Estimated by a model fitted to DFT

ML-HSE06 gives a Si_As substitution next to a N_i interstitial in zinc-blende GaAs a binding energy of the 0 complex of 1.05 eV.
ML-HSE06 gives the first-neighbour pair formed by a single As atom replacing O and the I_O substitutional defect in zircon-type HfSiO4 a binding energy with the Fermi level at the valence band's top of -1.88 eV.
estimated HSE06 predicts that the nearest-neighbour configuration of one Co atom in an interstitial position and a single In atom replacing Zn in wurtzite ZnO (P63mc) has an energy released by the reaction In_Zn(+1) + Co_i(+1) → In_Zn–Co_i(+2) of -0.61 eV.
ML-estimated HSE06 gives a single P atom replacing O and the Cu interstitial on neighbouring sites in α-quartz SiO2 (P3221) a binding energy of the complex formed via P_O(-1) + Cu_i(-1) → P_O–Cu_i(-2) of 0.24 eV.
estimated HSE06 predicts that the Hf_Zn-V_Te complex in cubic ZnTe has a binding energy (Fermi level at the conduction band's bottom) of 0.67 eV.
estimated HSE06 gives substitutional Sc on the Al sublattice paired with Zr substituting for Al in wurtzite AlN an association energy for Sc_Al(0) + Zr_Al(+1) → Sc_Al–Zr_Al(+1) of 0.01 eV.
estimated HSE06 gives interstitial C next to interstitial Mn in 4H-SiC (P63mc) a pair binding energy at total charge +3 of 0.9 eV.
estimated HSE06 predicts that As on N's site next to Hf on Ga's site in wurtzite GaN has a binding energy in the neutral charge state of -0.17 eV.
surrogate HSE06 gives a complex of a single O interstitial and a single Ca atom replacing B at nearest-neighbour separation in zinc-blende BAs a binding energy at E_F = the conduction band's bottom of 0.45 eV.
ML-HSE06 gives Sc on Ce's site next to interstitial Ni in ceria (CeO2) (Fm-3m) an energy gain upon Sc_Ce(-1) + Ni_i(+3) → Sc_Ce–Ni_i(+2) of 1.34 eV.
ML-estimated HSE06 predicts that substitutional Ca on the Ti site and an interstitial H atom on neighbouring sites in anatase (TiO2) has a pair binding energy (Ca_Ti(-2) + H_i(+1) → Ca_Ti–H_i(-1)) of 0.24 eV.
ML-HSE06 predicts that Li on the Ga sublattice with an extra Be atom between lattice sites as its nearest neighbour in β-Ga2O3 has a complex binding energy, Li_Ga(-1) + Be_i(+2) → Li_Ga–Be_i(+1) of 2.12 eV.